# Estimates from a network trained on simulations (not first-principles results)

[ML-DFT-r2SCAN] BaZr4AlGa9 (I4/mmm): R(650 nm) = 52.4 %
[ML-DFT-r2SCAN] Sr2Au3Si6 (P-62m): formation energy with SOC = -0.41 eV atom⁻¹
[ML-DFT-r2SCAN] Rb2Ca2Bi3 (I213): total DOS at the Fermi energy = 0.65 per eV per atom
[ML-DFT-r2SCAN] NiPtCu6 (P4/mmm): interband contribution to ε_2 at 0.5 eV = 43.3
[ML-DFT-r2SCAN] Pa2OsAl3 (P63/mmc): binding energy per atom relative to free atoms (SOC included) = 5.49 eV atom⁻¹
[ML-DFT-r2SCAN] Pm3PN (Cmcm): K/μ = 1.70
[ML-DFT-r2SCAN] Co6Si2B (P-62m): single-crystal elastic constant C12 = 169 GPa
[ML-DFT-r2SCAN] BaRaPd2F8 (Cc), at T = 300 K: frequency below which phonons contribute 50% of κ_L = 29.4 cm-1